Predictions of a model fitted to DFT for materials that may not exist (not simulated directly):

BMoNdO6 (011) surface (space group P21/c), from the bulk band edges | ML-hybrid DFT (HSE06) (remark: 4f levels left out) | ionization energy 8.47 eV
F3HK2Mg (001) surface (space group Immm), from the bulk band edges | ML-DFT (r2SCAN) | ionization energy 4.39 eV
AgBTe2 (110) surface (space group I-42d), from the bulk band edges | ML-DFT (r2SCAN) | ionization energy 4.88 eV
Na6P3Pd2SeS6 (space group I4mm), (101) surface, from the bulk band edges | ML-hybrid DFT (HSE06) | ionization energy 4.93 eV
AsCdLi (001) surface (space group P4/nmm), from the bulk band edges | ML-DFT (r2SCAN) | ionization energy 3.59 eV
CaS (calcium sulfide) (space group Pnma), (011)-oriented surface, from the bulk band edges | ML-r2SCAN+rVV10 | ionization energy 4.77 eV
LaTe4V (101) surface (space group I41/amd), from the bulk band edges | ML-hybrid DFT (HSE06) | ionization energy 5.13 eV
BiInSe3 (001) surface (space group P21/m), from the bulk band edges | ML-hybrid DFT (HSE06) | ionization energy 6.14 eV
PtTi7O16 (space group P-42m), (101) surface, from the bulk band edges | ML-DFT (r2SCAN) | ionization energy 6.94 eV
C10H13ClO2 (100) surface (space group P21), from the bulk band edges | ML-r2SCAN+rVV10 | ionization energy 5.60 eV
HgTiO3 (mercury titanate) (space group P2/c), (010)-oriented surface, from the bulk band edges | ML-DFT (r2SCAN) | ionization energy 6.94 eV
Fe3O6Rb5 (110) surface (space group I-42d), from the bulk band edges | ML-DFT (r2SCAN) | ionization energy 2.36 eV
Cl4OTl6 (100) surface (space group P4/mnc), from the bulk band edges | ML-hybrid DFT (HSE06) | ionization energy 5.24 eV
Al2SbAs (space group I-42d), (001) surface, from the bulk band edges | ML-hybrid DFT (HSE06) | ionization energy 5.67 eV
ZrTe2S6 (space group P42/m), (111) surface, from the bulk band edges | ML-DFT (r2SCAN) | ionization energy 5.75 eV
GaO3Si (21-30) surface (space group P-31m), from the bulk band edges | ML-hybrid DFT (HSE06) | ionization energy 7.82 eV
Li4P2S7 (110) surface (space group C2/c), from the bulk band edges | ML-DFT (r2SCAN) | ionization energy 6.20 eV
O8PtRb2V2 (10-14) surface (space group R-3m), from the bulk band edges | ML-DFT (r2SCAN) | ionization energy 6.27 eV
PbGeO3 (lead metagermanate) (space group R-3), (10-14)-oriented surface, from the bulk band edges | ML-hybrid DFT (HSE06) | ionization energy 6.75 eV
BPO4 (space group P21/c), (010) surface, from the bulk band edges | ML-DFT (r2SCAN) | ionization energy 9.60 eV
AuBaCu4O4S4V (11-1) surface (space group P2/c), from the bulk band edges | ML-hybrid DFT (HSE06) | ionization energy 5.92 eV
BaSr2CaGe2S8 (space group P21/m), (010) surface, from the bulk band edges | ML-r2SCAN+rVV10 | ionization energy 6.06 eV
Ba4N2S (130) surface (space group Cmcm), from the bulk band edges | ML-DFT (r2SCAN) | ionization energy 2.30 eV
Cs2RbAsO4 (space group Imm2), (010) surface, from the bulk band edges | ML-hybrid DFT (HSE06) | ionization energy 4.82 eV